KLi2PS4 (space group I-42m), (101) surface
functional: ML-r²SCAN+rVV10
ionization potential: 4.7 eV

NaGa2BiSe5 (space group I-4), (1 1 0)-oriented surface
functional: ML-r²SCAN+rVV10
ionization potential: 5.8 eV

CuMoO2 (space group P63/mmc), (10-10)-oriented surface
functional: ML-r²SCAN+U
ionization potential: 4.8 eV

Ba2MoF7 (space group P21), (001) surface
functional: ML-r²SCAN+U
ionization potential: 4.9 eV

La2GaGeIrO8 (space group P-1), (102) surface
functional: ML-r²SCAN
ionization potential: 4.6 eV

ThS3 (space group P21/m), (0 0 1)-oriented surface
functional: ML-r²SCAN+D4
ionization potential: 6.6 eV

AgAsO3 (space group C2/c), (110) surface
functional: ML-r²SCAN
ionization potential: 6.6 eV

Ra2ZnO3 (space group C2/c), (1 1 -1)-oriented surface
functional: ML-r²SCAN+rVV10
ionization potential: 3.3 eV

Na4Zr3O8 (space group P4132), (2 1 1)-oriented surface
functional: ML-r²SCAN
ionization potential: 4.6 eV

YInSiO4 (space group Pnma), (011) surface
functional: ML-r²SCAN+U
ionization potential: 5.2 eV

Hf2SiO6 (space group P312), (0001) surface
functional: ML-r²SCAN
ionization potential: 8.0 eV

AgBiS2 (silver bismuth sulphide) (space group R-3), (10-11)-oriented surface
functional: ML-r²SCAN+rVV10
ionization potential: 5.0 eV

YOSe (space group Cmce), (100) surface
functional: ML-r²SCAN
ionization potential: 5.6 eV

Mg5P2I4 (space group C222), (101) surface
functional: ML-r²SCAN+rVV10
ionization potential: 5.5 eV

AgGeOP (space group Pmc21), (0 1 0)-oriented surface
functional: ML-r²SCAN
ionization potential: 5.4 eV

perovskite thallium nickelate, (2 1 -1)-oriented surface
functional: ML-r²SCAN
ionization potential: 6.2 eV